Output of a DFT surrogate for real and hypothetical materials (not calculations):

[ML-r²SCAN] Mg4 Si3 Zr1 (P4/mmm): density = 2.9 g/cm³
[ML-r²SCAN] Br1 F3 Sn2 (Cmme): density = 5.0 g/cm³